Estimates for ideal, clean interfaces

Compound & Functional & Remark & Work of separation [J/m²] \\
\hline
Fm-3m Ni(110) on Pm-3m SrHg(110) & estimated r²SCAN+rVV10 & - & 2.6 \\
ThO$_{2}$ (110) [Fm$\bar{3}$m]/LaOBr (001) [P4/nmm] interface & estimated r²SCAN+rVV10 & - & 0.4 \\
I4/mmm VNi3(101) on I4/mcm Ta2B(101) & estimated r²SCAN+rVV10 & - & 5.8 \\
NiTe$_{2}$ (0001) [P$\bar{3}$m1]/OsP$_{2}$ (001) [Pnnm] interface & estimated r²SCAN+rVV10 & this method failed a lab check: work of separation & 1.3 \\
Pbam Y4C5(100) on I41md NbAs(001) & estimated r²SCAN+rVV10 & - & 2.5 \\
Pm-3m YbIn(111) on R-3m RbTmS2(10-14) & estimated r²SCAN+rVV10 & this method failed a lab check: work of separation & 1.1 \\
Sb (0001)/LaAlO$_{3}$ (10$\bar{1}$4) interface & estimated r²SCAN+rVV10 & this method failed a lab check: a work of adhesion's change between two substrates & 0.4 \\
HfB$_{12}$ (111) [Fm$\bar{3}$m]/W$_{2}$C (010) [Pbcn] interface & estimated r²SCAN+rVV10 & - & 5.5 \\
Rh (001)/β-gallia-structured Al$_{2}$O$_{3}$ (100) interface & estimated r²SCAN+rVV10 & this method failed a lab check: a work of adhesion's change between two substrates & 0.9 \\
YGe$_{3}$ (010) [Cmcm]/ZnSe (100) [F$\bar{4}$3m] interface & estimated r²SCAN+rVV10 & this method failed a lab check: work of separation & 1.7 \\
Sb$_{2}$Te (0001) [P$\bar{3}$m1]/PtSi (011) [Pnma] interface & estimated r²SCAN+rVV10 & - & 0.8 \\
LaYO$_{3}$ (110) [Pnma]/MgMoN$_{2}$ (10$\bar{1}$0) [P6$_{3}$/mmc] interface & estimated r²SCAN+rVV10 & - & 1.9 \\